Estimates, from a fitted model

# ML-estimated high-frequency dielectric constant; ML-estimated enthalpy of formation [eV per atom]
Bi0.42Y0.58VO4 | 4.76, -2.6
ZrDy2PBr6Cl | 4.56, -1.9
CaTc0.6Ti0.4O3 | 6.0, -2.8
BMnPO | 8.0, -1.3
Cd4SrBaSb4 | 14.6, -0.57
Al0.41Sc0.03B0.5264C0.0336N (space group P63mc) | 4.01, -1.3
Co0.201Ni0.469S2 | 9.4, -0.36
P4IrCl2O7 | 3.05, -1.7